Machine-learning estimates, not calculations

bulk 2H-MoS2, C on Mo's site next to Lu on Mo's site | ML-estimated HSE06 (remark: shallow levels aren't counted) | -2/-3 charge-state transition energy above the VBM: 1.44 eV
zinc-blende InP, As-on-P substitution paired with an interstitial Ni atom at nearest-neighbour distance | ML-estimated HSE06 (remark: shallow levels aren't counted) | ε(+2/+1) above the valence band maximum: 0.27 eV
anatase TiO2, B on Ti's site next to a vacancy of O | ML-HSE06 | charge-neutral pair binding energy: 3.57 eV
HfO2 in Pca21, Cu at a site normally held by Hf adjacent to substitutional P on the O site | ML-HSE06 | association energy for Cu_Hf(-2) + P_O(0) → Cu_Hf–P_O(-2): 2.08 eV
4H-SiC in P63mc, complex of bromine in place of one carbon atom and substitutional antimony on the carbon sublattice | ML-predicted HSE06 | binding energy (positive if they attract) (Br_C(+2) + Sb_C(+1) → Br_C–Sb_C(+3)): -0.78 eV
HfZrO4 in Pc, 1NN complex of a single O interstitial with the Zn_Hf substitutional defect, an ordered alloy | ML-HSE06 (remark: shallow levels aren't counted) | -2/-4 thermodynamic level (from VBM): 2.62 eV
wurtzite AlN in P63mc, Sc_Al substitutional defect immediately neighbouring Fe on the Al sublattice | ML-HSE06 | binding energy (positive if they attract) (Fe_Al(-1) + Sc_Al(0) → Fe_Al–Sc_Al(-1)): 0.16 eV
fluorite-type NiSi2, Mn_Si + V_Si complex | ML-r2SCAN | diffusion barrier: 1.91 eV
corundum (Al2O3), P on O's site next to Ta on Al's site | ML-predicted HSE06 (remark: shallow levels aren't counted) | thermodynamic charge transition level (-2/-3) from the valence band: 7.83 eV
silicon, 1NN complex of the Pd-on-Si substitution with one Sn atom in place of a host Si atom | ML-HSE06 | binding energy associated with Pd_Si(0) + Sn_Si(0) → Pd_Si–Sn_Si(0): 0.24 eV
bixbyite In2O3, Be on In's site next to K on In's site | estimated HSE06 | reaction energy gain for Be_In(-1) + K_In(-2) → Be_In–K_In(-3): -0.18 eV
monoclinic ZrO2, one Fe atom in place of a host Zr atom immediately neighbouring B occupying one Zr site | surrogate HSE06 (remark: shallow levels aren't counted) | -2/-3 level relative to the VBM: 3.41 eV
h-BN in P63/mmc, complex of Na occupying one B site and the Ti-on-B substitution at nearest-neighbour separation | ML-estimated HSE06 | complex binding energy for total charge -2: 0.9 eV
rhombohedral LaAlO3 in R-3c, Ga in place of one La atom next to Y in place of one La atom | ML-HSE06 | complex binding energy for total charge 0: 0.07 eV
Rh in Fm-3m, substitutional Pd on the Rh sublattice diffusing with a Rh vacancy, fcc | ML-predicted r2SCAN | rate-limiting migration barrier: 1.84 eV
rutile SnO2, first-neighbour pair formed by a single Nb atom replacing Sn and substitutional Cu on the Sn site | ML-estimated HSE06 (remark: shallow levels aren't counted) | E(+1/0) − E_VBM: 0.46 eV
wurtzite GaN in P63mc, complex of interstitial N and a single Cd atom replacing Ga at nearest-neighbour separation | surrogate HSE06 (remark: shallow levels aren't counted) | 0/-1 level relative to the VBM: 2.66 eV
diamond-cubic Ge in Fd-3m, interstitial Cl atom as a nearest neighbour of a vacancy left by a missing Ge atom | ML-predicted HSE06 (remark: shallow levels aren't counted) | ε(0/-1) referenced to the valence band edge: 0.2 eV
alpha-quartz SiO2, 1NN complex of an interstitial Li atom with one Re atom in place of a host Si atom | surrogate HSE06 | E_B (neutral): 3.06 eV
rhombohedral LiTaO3, Ni on interstitial sites in charge state +1 | surrogate HSE06 | kinetic barrier to long-range diffusion: 1.06 eV
bixbyite Y2O3, nearest-neighbor pair of Zr in place of one Y atom and In substituting for Y | surrogate HSE06 (remark: shallow levels aren't counted) | charge transition level (-1/-2) below the conduction band minimum: 0.16 eV
sinoite (Si2N2O), N at a site normally held by O immediately neighbouring the Ga-on-Si substitution | ML-HSE06 | binding energy of the -2 complex: -1.23 eV
alpha-quartz GeO2 in P3121, first-neighbour pair formed by the S_O substitutional defect and interstitial F | estimated HSE06 (remark: shallow levels aren't counted) | +1/0 thermodynamic level (from VBM): 2.83 eV
β-Ga2O3 in C2/m, chromium interstitial beside aluminum in place of one gallium atom | estimated HSE06 | complex binding energy with E_F at the conduction band's bottom: 0.02 eV
BeO in P63mc, migration of interstitial Br, wurtzite, charge +1 | ML-r2SCAN | kinetic barrier to long-range diffusion: 1.84 eV
NiSi in Pnma, Ru hopping via vacancies, orthorhombic, on Si's site, paired with a vacancy of Si | ML-predicted r2SCAN | migration enthalpy: 1.94 eV
La2O3, substitutional Se on the O sublattice diffusing with a O vacancy in charge state +2, hexagonal | estimated r2SCAN | migration enthalpy: 1.16 eV
InGaZnO4 in P2/m, phosphorus in place of one indium atom next to phosphorus on the zinc site, an ordered alloy | estimated HSE06 | binding energy (positive if they attract) (P_In(+2) + P_Zn(+1) → P_In–P_Zn(+3)): 0.17 eV
CuAu-I ordered InGaAs2 in P-4m2, nearest-neighbour configuration of the Zn_In substitutional defect and the Ge-on-Ga substitution, an ordered alloy | ML-estimated HSE06 | Fermi-level-dependent binding energy at mid-gap: 0.27 eV